At the ML-r²SCAN level, the (001) face of monoclinic Pt$_{2}$GeO$_{6}$ (C2/m) shows a γ$_{surf}$ of 0.39 J/m².

According to ML-r²SCAN, the (001) surface of Ag3Au (P4/mmm) has a γ$_{surf}$ of 1.00 J/m².